Machine-learning estimates, not calculations

Within ML-predicted HSE06, a complex of one F atom in place of a host O atom and the As-on-O substitution at nearest-neighbour separation in anatase TiO2 (I41/amd) (remark: shallow levels aren't counted) is found to have a thermodynamic +6/+4 level above the valence band of 2.26 eV. Within ML-predicted HSE06, Hf on Mo's site next to Sr on Mo's site in 2H-MoS2 (P63/mmc) (remark: shallow levels aren't counted) is found to have a ε(-2/-3) referenced to the valence band edge of 1.26 eV. Within surrogate HSE06, a single Na atom replacing Si and the C_O substitutional defect on neighbouring sites in α-quartz SiO2 (remark: shallow levels aren't counted) is found to have a transition level above valence band (-3/-5) of 7.26 eV. Within ML-estimated HSE06, Ti on Si's site next to vanadium (V, which isn't a vacancy) on Si's site in 4H-SiC (P63mc) (remark: shallow levels aren't counted) is found to have a (0/−1) acceptor level above the valence band of 1.99 eV. Within ML-predicted HSE06, Al on Si's site next to Na on Si's site in silicon (remark: shallow levels aren't counted) is found to have a ε(+1/0) above the valence band maximum of 0.16 eV. Within surrogate HSE06, Ta substituting for Al adjacent to C at a site normally held by O in α-Al2O3 (remark: shallow levels aren't counted) is found to have a +1/0 ionization level above the VBM of 3.89 eV. The 1NN complex of one Li atom in place of a host Zn atom with Fe substituting for Zn in zinc-blende ZnSe was studied in surrogate HSE06 (remark: shallow levels aren't counted), where its (0/-1) level measured from the valence band maximum equals 0.67 eV. Within ML-predicted HSE06, W on Hf's site next to a vacancy of Hf in polar orthorhombic HfO2 (remark: shallow levels aren't counted) is found to have a transition level above valence band (+2/+1) of 0.96 eV. N on As's site next to O on As's site in zinc-blende AlAs was studied in ML-estimated HSE06 (remark: shallow levels aren't counted), where its transition level above valence band (0/-1) equals 1.37 eV. The Hf_La-Ta_La complex in hexagonal La2O3 was studied in ML-estimated HSE06 (remark: shallow levels aren't counted), where its thermodynamic charge transition level (+3/+1) from the valence band equals 4.38 eV. Within estimated HSE06, the Mn_In substitutional defect paired with Mn at an interstitial site at nearest-neighbour distance in bixbyite In2O3 (remark: shallow levels aren't counted) is found to have a thermodynamic charge transition level (+3/+2) from the valence band of 1.19 eV. Within ML-predicted HSE06, the first-neighbour pair formed by one Se atom in place of a host As atom and the As vacancy in zinc-blende GaAs (F-43m) (remark: shallow levels aren't counted) is found to have a +2/0 level relative to the VBM of 0.48 eV. Within ML-predicted HSE06, a single Mo atom replacing B and Zr at a site normally held by B on neighbouring sites in h-BN (P63/mmc) (remark: shallow levels aren't counted) is found to have a E(0/-1) − E_VBM of 4.37 eV. Within ML-predicted HSE06, one N atom in place of a host Te atom paired with Hf at a site normally held by Zn at nearest-neighbour distance in zinc-blende ZnTe (remark: shallow levels aren't counted) is found to have a location of ε(+1/-1) above the valence band edge of 1.7 eV. Within estimated HSE06, the Li_Ga-Co_i pair in hexagonal GaN (remark: shallow levels aren't counted) is found to have an energy of the +2/+1 transition above the valence band top of 0.24 eV. Within ML-HSE06, a nearest-neighbor pair of substitutional Pd on the C sublattice and an Al_C substitution in diamond (C) (remark: shallow levels aren't counted) is found to have a thermodynamic -2/-3 level above the valence band of 5.05 eV.